ML estimates (not first-principles results)

[ML-r²SCAN] Ca2RhSn2 in C2/m, no. 12: enthalpy of formation = -0.7 eV per atom
[ML-r2SCAN+U and PBEsol+U] monoclinic YNiO3: static relative permittivity = 26
[ML-r2SCAN+rVV10] (10-10)-oriented GeSe surface in P63mc, no. 186: E_vac − E_VBM = 4.7 eV
[ML-r2SCAN with HSE06 band edges] MgSO4 in P2/c, O vacancy, in the growth that favours it most (remark: further charges may be stable): formation energy (E_F = E_g/2) = 1.2 eV
[ML-r2SCAN+rVV10] amorphous Si61Y15B14Al10 oxide (remark: a learned potential made the glass): mass density ρ_m = 2.7 g/cm³
[ML-r²SCAN] La8O8Sb3Li in P4/mmm, at 300 K: phonon thermal conductivity of the isotopically pure crystal = 4 W/m-K
[ML-r2SCAN with HSE06 band edges] AuCu3 on top of Ge(110) (remark: this method failed a lab check): electron Schottky barrier = 0.6 eV
[ML-r²SCAN] KAl2F7 in Cmmm: enthalpy of formation = -3.7 eV per atom